Provenance: each value below was estimated by a machine-learned model emulating the named method, and none was calculated or measured. Some random noise has been added.

In the case of interstitial W located at the Si(100)/a-Sc0.6La0.4O1.5 boundary (remark: an idealized interface; a learned potential made the glass), the dopant segregation energy (best interface site relative to the semiconductor interior, negative if the interface is preferred) from ML-r2SCAN meta-GGA is about -1.1 eV.
Using ML-r2SCAN meta-GGA, we find that the best-site segregation energy for a single Ru interstitial at the AuGa/SiGe(110) interface (remark: an idealized interface) is -1.8 eV.
With exchange and correlation described by ML-r2SCAN meta-GGA, the relaxed separation work (lower of the values for leaving the impurity on the film or on the substrate) for Au(111) deposited over 6.4 atoms/nm² of H on La2O3(0001) (remark: not checked against measurements) is 0.47 J/m^2.
Modelling P on the Si sublattice located at the SiGe(100)/a-La0.9Ga0.1O1.5 boundary (remark: an idealized interface; a learned potential made the glass) with ML-r2SCAN meta-GGA, one finds that the best-site segregation energy (interface minus semiconductor interior) is about -0.5 eV.
The predicted relaxed work of separation (impurity left on the energetically preferred surface) for a film of Au(111) on SnO2(110) with N at a coverage of 0.25 ML at the interface (remark: not checked against measurements), using ML-r2SCAN meta-GGA, is about 0.2 J/m^2.
For reference, the ML-HSE06 hybrid DFT binding energy (positive if bound) for neutral defects for Ca on Ge's site next to interstitial Na in diamond-cubic Ge (Fd-3m) is 1.8 eV.
The ML-r2SCAN+rVV10 value of the relaxed film-substrate work of separation for an interface holding 8.3 atoms/nm² of O between Ir(111) and Pd2Si(0001) (remark: this method has passed no lab check, and failed one on pairs that react) is about 1.9 J/m^2.
This section concerns the Hf interstitial at the a-TiO2/Ge(100) interface (remark: an idealized interface; a learned potential made the glass), whose interfacial segregation energy (energy at the preferred interface site, taking the semiconductor interior as zero) in ML-r2SCAN meta-GGA is about -5.2 eV.
Method: ML-r2SCAN+rVV10; property: relaxed separation work; structure: an interface holding H at an areal density of 11.7 nm^-2 between Tl(0001) and α-cristobalite-structured SiO2(001) (remark: this method failed a lab check: a work of adhesion's change between two substrates); value: 0.67 J/m^2.
According to ML-HSE06 hybrid DFT, the pair binding energy (neutral pair from neutral constituents, energy cost of separating the pair) for a Bi–Bi defect pair (Bi_Be–Bi_O) in wurtzite BeO (P63mc) equals about 2.9 eV.
In this work, the segregation energy (energy change on moving the dopant from inside the semiconductor to its most stable interface site) for the S_i defect at the Si(111) face beneath a layer of Lu3Si5 (AlB2 type with ordered vacancies) (remark: an idealized interface) at the ML-r2SCAN meta-GGA level is -2.2 eV.
